Machine-learning estimates, not calculations

Fe(110) on B-terminated CuAl2-type W2B(001); ML-predicted r2SCAN+rVV10 (remark: this method has passed no lab check, and failed one on pairs that react); work of interfacial separation per unit area: 4.73 J/m²
P-6m2 WC(10-11) on Pm-3m FeCo(110); ML-predicted r2SCAN+rVV10; interface separation energy: 4.44 J/m²
orthorhombic YGe3(010)/cubic SnF3(100) stack; ML-predicted r2SCAN+rVV10 (remark: this method failed a lab check: work of separation); interface separation energy: 3.23 J/m²
tetragonal Ta3B2(100)/rhombohedral InGaZnO4(11-20) stack; ML-predicted r2SCAN+rVV10 (remark: this method failed a lab check: work of separation); interface separation energy: 3.08 J/m²